ML-r²SCAN gives BaPd₄Ge (P312, trigonal) a plasma frequency of 3.36 eV.
ML-r2SCAN+U gives Ni2Sb2O7 (Fd-3m) (at 300 K) a lattice thermal conductivity κ_pure of isotopically pure material of 8.3 W/(m·K).
ML-r2SCAN+rVV10 gives a (011̄2)-oriented surface of In₆AlAs₇ (R3, rhombohedral) (from the bulk band edges) an ionization energy of 5.15 eV.
ML-r2SCAN+U+rVV10 predicts that Rb₃Mo₂Br₉ (P6₃/mmc, hexagonal) (at 300 K) has a lattice thermal conductivity κ_pure of isotopically pure material of 0.35 W/(m·K).
ML-r2SCAN+rVV10 predicts that amorphous titanium tellurium aluminum oxide (Ti₀.₄₈Te₀.₃₂Al₀.₂O₁.₉) (remark: a learned potential made the glass) has a dens. of 4.35 g/cm3.
ML-r2SCAN+rVV10 predicts that amorphous Ti83B17 oxide (remark: a learned potential made the glass) has a ΔE_form of -3.15 eV per atom.
ML-r²SCAN gives a film of MgOs on hafnium silicate (remark: a learned potential made the glass) an unrelaxed work of separation of 1.58 J m-2.
ML-r2SCAN+U gives CsU₂O₆ (P1̄, triclinic) an estimated band gap of 1.49 eV.
ML-r2SCAN+rVV10 gives the Al₂SiO₅ (101)/zinc (0001) interface (remark: this method failed a lab check) a work of separation of 0.47 J m-2.
ML-G0W0 with spin-orbit coupling predicts that Gd₁₅BiO₂₄ (R3, rhombohedral) has an estimated band gap of 4.61 eV.
ML-r²SCAN gives a (011)-oriented surface of RuGe (Pnma, orthorhombic) an E_ads(O) from r2SCAN of 0.45 eV.
ML-r2SCAN+rVV10 with HSE06 band edges gives the Se vacancy in TlCu₂NbSe₄ (Ama2, orthorhombic) (remark: further charges may be stable) a (0/+1) CTL above the VBM of 0.85 eV.
ML-r²SCAN gives Y₂PtZn (P2₁/m, monoclinic) a plasma frequency of 3.42 eV.
ML-r²SCAN gives the neutral Ni vacancy in AlNiSi (P6₃/mmc, hexagonal) (Ni-rich) an E_form of 1.70 eV.
ML-HSE06 with spin–orbit coupling gives the interface of AlAs₀.₂₅P₀.₇₅ with In₀.₁₈₇₅Al₀.₈₁₂₅As₀.₆₂₅P₀.₃₇₅ grown on In₀.₁₂₅Al₀.₈₇₅As(110) (remark: this method failed a lab check) a hole barrier from the first layer into the second layer of -0.18 eV.
ML-r²SCAN gives crystalline TaYN2 on amorphous Al2O3 (remark: a learned potential made the glass) an unrelaxed work of separation of 1.73 J m-2.
ML-r²SCAN predicts that ScRh on top of boron arsenide (110) has an interfacial energy σ of 0.62 J m-2.
ML-PBEsol predicts that the (100) surface of Sc4Sn (I4/m) has a γ_surf of 1.27 J m-2.
ML-r²SCAN gives Bi₂SbS (R3̄m, rhombohedral) a plasma frequency of 7.31 eV.
an ML model of a dielectric-dependent hybrid with spin–orbit coupling predicts that the interface of calcium stannate with Sr₀.₅Ca₀.₅HfO₃ grown on SrZrO₃(001) (remark: this method failed a lab check) has a hole barrier from the first layer into the second layer of -0.15 eV.
ML-r²SCAN predicts that amorphous Ti-doped SiO₂ (22 cation % Ti) (remark: a learned potential made the glass) has an energy of formation per atom of -2.94 eV per atom.
ML-r²SCAN predicts that a (011̄2)-oriented surface of MgAl₂O₄ (P3m1, trigonal) has a γ_surf of 1.60 J m-2.
ML-r2SCAN, quasi-harmonic to first order gives Mg3In2Si3O12 (P21/c) a direction-averaged linear expansion coefficient αL(300 K) computed with the r2SCAN functional of 8.0 ppm/K.
ML-r²SCAN gives a (001)-oriented surface of Y₂TiO₅ (Pnma, orthorhombic) an ionization energy of 5.97 eV.
ML-r²SCAN predicts that a (103)-oriented surface of Sr₄ZnGa (P4/mmm, tetragonal) has a WF of 2.72 eV.
ML-HSE06 predicts that LaGa₆AgSe₁₀ (R32, rhombohedral) has an estimated band gap of 2.10 eV.
ML-r2SCAN+rVV10 gives orthorhombic germanium selenide (100) with a cubic holmium arsenide (100) overlayer (remark: this method failed a lab check) a work of separation of 0.65 J m-2.
ML-r²SCAN predicts that Ca₃Au on top of silicon (001) has an interfacial energy σ of -0.16 J m-2.
ML-r2SCAN+rVV10 predicts that amorphous Ge15Te68Se17 (remark: a learned potential made the glass) has a dens. of 5.28 g/cm3.
ML-HSE06 gives As on O's site in Ge(SeO3)2 (Pa-3) (remark: further charges may be stable) an acceptor ionization energy (−1/0) of 3.60 eV.
ML-r2SCAN+rVV10 predicts that Mg₃PtCu₈ (C2/m, monoclinic) has an enthalpy of formation of -0.16 eV per atom.
ML-r²SCAN gives Sr2CaGa8Co2 (P-6m2) a shear modulus G of 37.7 GPa.